Note: every value here is a machine-learned estimate of the named method's result; none was calculated or measured. Some random noise has been added.

In ML-estimated HSE, the pairing energy for neutral defects (energy released on pairing) associated with a defect pair of vanadium at an interstitial site and Mn at an interstitial site in gallium nitride is about 2.4 eV.
The short answer is that the ML-estimated HSE binding energy of the complex (neutral pair from neutral constituents, isolated defects minus complex) for S on As's site next to S on As's site in cubic BAs (F-43m) is 1.0 eV.
For the palladium–chromium complex (Pdᵢ–Crᵢ) in θ-Al₂O₃ (C2/m, no. 12), the binding energy E_b for neutral defects (positive = bound) expected from ML-estimated HSE is 1.7 eV.
For Se on As's site next to interstitial Cr in zinc-blende AlAs (F-43m), we find the ML-estimated HSE binding energy (positive if they attract) (between neutral defects) to be 0.4 eV.
If you need the complex binding energy (positive means attraction) for neutral defects for the selenium–tellurium complex (Se_As–Te_As) in zincblende gallium arsenide (F-43m), ML-estimated HSE gives 0.3 eV.
What does ML-estimated HSE give for the binding energy (drop in energy from two distant neutral defects to one neutral pair) of a complex of the Ta_W substitutional defect and one Br atom in place of a host S atom at nearest-neighbour separation in single-layer WS2? about 2.6 eV.
According to ML-estimated HSE, the binding energy of the complex (isolated defects minus complex) for neutral pair from neutral constituents for the vacancy–lithium complex ($\mathrm{Va_{Sn}}$–$\mathrm{Li_{i}}$) in α-tin monoxide equals 2.1 eV.
The value we adopt for the ML-estimated HSE Eb for neutral pair from neutral constituents (energy cost of separating the pair) of the platinum–arsenic complex (PtY–AsO) in cubic Y2O3 is 2.00 eV.
ML-estimated HSE predicts the binding energy (positive if they attract) (between neutral defects) for the In–H complex (In(Ga)–H(i)) in beta-Ga2O3 to be about 0.70 eV.
According to ML-estimated HSE, the binding energy Eb (neutral defects, positive = bound) for O_i–H_O in sinoite (Si2N2O) equals 3.5 eV.
When the bismuth–gallium complex (Bi_P–Ga_In) in ZB InP is treated with ML-estimated HSE, the binding energy (energy released on pairing) for neutral defects is 0.11 eV.
